Estimated by a model fitted to DFT

[ML-estimated HSE06] Ge-I, pair made of a substitutional vanadium atom and a substitutional bismuth atom: binding energy (positive if they attract) (Bi_Ge(+1) + vanadium_Ge(-1) → Bi_Ge–vanadium_Ge(0)) = 0.77 eV
[ML-predicted HSE06] diamond cubic Si, bismuth-silver pair (BiSi–AgSi): binding energy (positive if they attract) (Ag_Si(-1) + Bi_Si(+1) → Ag_Si–Bi_Si(0)) = 0.84 eV
[ML-predicted HSE06] c-In₂O₃, chromium-carbon pair (Crᵢ–C_In): binding energy (positive if they attract) (C_In(+1) + Cr_i(+3) → C_In–Cr_i(+4)) = 0.57 eV
[ML-predicted HSE06] rhombohedral perovskite LaAlO₃, lithium-iron pair (Liᵢ–Feᵢ): binding energy (positive if they attract) (Fe_i(+3) + Li_i(+1) → Fe_i–Li_i(+4)) = -0.25 eV
[surrogate HSE06] monoclinic ordered Hf₀.₅Zr₀.₅O₂ [Pc, no. 7], sodium-beryllium pair (Naᵢ–Beᵢ), alloy with ordered site occupancy: binding energy (positive if they attract) (Be_i(-2) + Na_i(+1) → Be_i–Na_i(-1)) = 0.8 eV
[surrogate HSE06] cubic BAs [F-43m], N on As's site next to interstitial Co: binding energy (positive if they attract) (between neutral defects) = 1.04 eV
[surrogate HSE06] tetragonal SrTiO₃ [I4/mcm, no. 140], silicon-fluorine pair (SiSr–FO): binding energy (positive if they attract) (between neutral defects) = 0.11 eV
[ML-HSE06] c-BN, potassium-tungsten pair (Kᵢ–W_B): binding energy (positive if they attract) (W_B(+2) + K_i(+1) → W_B–K_i(+3)) = -0.98 eV
[surrogate HSE06] monoclinic InGaZnO₄ [P2/m, no. 10], lutetium-lanthanum pair (LuGa–LaGa), alloy with ordered site occupancy: binding energy (positive if they attract) (La_Ga(+1) + Lu_Ga(0) → La_Ga–Lu_Ga(+1)) = 0.17 eV
[ML-estimated HSE06] 4H-SiC [P63mc], Sb on Si's site next to interstitial Mn: binding energy (positive if they attract) (Sb_Si(+1) + Mn_i(+1) → Sb_Si–Mn_i(+2)) = -0.43 eV
[ML-predicted HSE06] alpha-GaN, beryllium-copper pair (Beᵢ–Cu_Ga): binding energy (positive if they attract) (Cu_Ga(-1) + Be_i(+2) → Cu_Ga–Be_i(+1)) = 1.89 eV
[ML-predicted HSE06] cassiterite (SnO₂), tellurium-potassium pair (TeO–KSn): binding energy (positive if they attract) (K_Sn(-3) + Te_O(0) → K_Sn–Te_O(-3)) = 0.87 eV
[ML-HSE06] wurtzite BeO, chlorine-carbon pair (ClO–CO): binding energy (positive if they attract) (C_O(-2) + Cl_O(-1) → C_O–Cl_O(-3)) = 0.15 eV
[ML-HSE06] monoclinic HfO₂ [P2₁/c, no. 14], nickel-cobalt pair (Niᵢ–Coᵢ): binding energy (positive if they attract) (Co_i(+1) + Ni_i(+1) → Co_i–Ni_i(+2)) = 0.01 eV
[estimated HSE06] C [Fd-3m], Mg on C's site next to interstitial Co: binding energy (positive if they attract) (Fermi level at the valence band's top) = 1.43 eV
[ML-predicted HSE06] β-Ga₂O₃, lanthanum-fluorine pair (LaGa–FO): binding energy (positive if they attract) (F_O(+1) + La_Ga(0) → F_O–La_Ga(+1)) = 0.25 eV
[surrogate HSE06] zinc-blende ZnSe [F-43m], C on Zn's site next to interstitial Be: binding energy (positive if they attract) (C_Zn(-1) + Be_i(0) → C_Zn–Be_i(-1)) = 2.87 eV
[estimated HSE06] monoclinic ZrO2 [P21/c], vacancy of O next to a vacancy of Zr: binding energy (positive if they attract) (v_O(+2) + v_Zr(-4) → v_O–v_Zr(-2)) = 3.08 eV
[ML-predicted HSE06] w-AlN, zirconium-manganese pair (ZrAl–MnAl): binding energy (positive if they attract) (Mn_Al(+1) + Zr_Al(+1) → Mn_Al–Zr_Al(+2)) = -0.34 eV
[ML-predicted HSE06] ZB GaAs, iron-barium pair (FeGa–BaGa): binding energy (positive if they attract) (Ba_Ga(0) + Fe_Ga(0) → Ba_Ga–Fe_Ga(0)) = 0.38 eV
[ML-predicted HSE06] corundum (Al₂O₃), rhenium-chlorine pair (ReAl–ClO): binding energy (positive if they attract) (Cl_O(+1) + Re_Al(-1) → Cl_O–Re_Al(0)) = 1.19 eV
[surrogate HSE06] hexagonal La₂O₃, arsenic-aluminum pair (AsO–AlLa): binding energy (positive if they attract) (Al_La(0) + As_O(+5) → Al_La–As_O(+5)) = 1.96 eV
[surrogate HSE06] sphalerite (ZnS), vacancy-molybdenum pair (VS–MoZn): binding energy (positive if they attract) (Fermi level at mid-gap) = 0.91 eV
[ML-predicted HSE06] cubic MgO [Fm3̄m, no. 225], strontium-tin pair (SrMg–SnMg): binding energy (positive if they attract) (Sn_Mg(-1) + Sr_Mg(0) + e⁻ → Sn_Mg–Sr_Mg(-2)) = 0.24 eV